# Estimates from a network trained on simulations for real and hypothetical materials

| crystal | theory | remark | result |
|---|---|---|---|
| InxGa1−xP (x = 0.1875)/In0.125Al0.6875Ga0.1875As0.375P0.625 heterostructure, strained to GaAs (001) | ML-HSE06 + SOC | this method failed a lab check | band offset VBM(In0.1875Ga0.8125P) − VBM(In0.125Al0.6875Ga0.1875As0.375P0.625) 0.24 eV |
| In0.3125Ga0.6875Sb/InP0.4375Sb0.5625 on In0.375Al0.4375Ga0.1875Sb(001) | ML-HSE06 + SOC | this method failed a lab check | band offset VBM(In0.3125Ga0.6875Sb) − VBM(InP0.4375Sb0.5625) 0.31 eV |
| ZnxCd1−xSe (x = 0.6875)/HgxZn1−xS (x = 0.4375) heterostructure, strained to Zn0.875Cd0.125Se (001) | ML-HSE06 + SOC | this method failed a lab check | band offset VBM(Zn0.6875Cd0.3125Se) − VBM(Hg0.4375Zn0.5625S) 0.28 eV |
| InxGa1−xAs (x = 0.25)/InxGa1−xP (x = 0.375) heterostructure, strained to GaAs (001) | ML-HSE06 + SOC | this method failed a lab check | band offset VBM(In0.25Ga0.75As) − VBM(In0.375Ga0.625P) 0.54 eV |
| ZnSe/HgxZn1−xTe (x = 0.25) heterostructure, strained to InP (001) | ML-HSE06 + SOC | this method failed a lab check | band offset VBM(ZnSe) − VBM(Hg0.25Zn0.75Te) -1.07 eV |
| In0.375Al0.125Ga0.5As0.8125P0.1875/ZnS1−xTex (x = 0.4375) heterostructure, strained to In0.3125Ga0.6875As (001) | ML-HSE06 + SOC | this method failed a lab check | band offset VBM(In0.375Al0.125Ga0.5As0.8125P0.1875) − VBM(ZnS0.5625Te0.4375) 0.35 eV |
| Zn0.4375Cd0.5625Se0.75Te0.25/GaAs0.0625P0.3125Sb0.625 heterostructure, strained to InP (001) | ML-HSE06 + SOC | this method failed a lab check | band offset VBM(Zn0.4375Cd0.5625Se0.75Te0.25) − VBM(GaAs0.0625P0.3125Sb0.625) -0.87 eV |
| AlAs1−xSbx (x = 0.75)/AlAs1−xSbx (x = 0.5625) heterostructure, strained to GaAs (110) | ML-HSE06 + SOC | this method failed a lab check | band offset VBM(AlAs0.25Sb0.75) − VBM(AlAs0.4375Sb0.5625) 0.22 eV |
| In0.125Al0.25Ga0.625Sb/In0.8125Al0.1875As0.9375Sb0.0625 heterostructure, strained to GaP (001) | ML-HSE06 + SOC | this method failed a lab check | band offset VBM(In0.125Al0.25Ga0.625Sb) − VBM(In0.8125Al0.1875As0.9375Sb0.0625) 0.84 eV |
| ZnTe/AlxGa1−xSb (x = 0.0625) heterostructure, strained to GaSb (001) | ML-HSE06 + SOC | this method failed a lab check | band offset VBM(ZnTe) − VBM(Al0.0625Ga0.9375Sb) -0.71 eV |
| Ge1−xSnx (x = 0.125)/Ge1−xSnx (x = 0.03125) heterostructure, strained to Si (110) | ML-HSE06 + SOC | this method failed a lab check | band offset VBM(Ge0.875Sn0.125) − VBM(Ge0.96875Sn0.03125) 0.20 eV |
| InxGa1−xAs (x = 0.5625)/InxAl1−xAs (x = 0.875) heterostructure, strained to InP (110) | ML-HSE06 + SOC | this method failed a lab check | band offset VBM(In0.5625Ga0.4375As) − VBM(In0.875Al0.125As) -0.07 eV |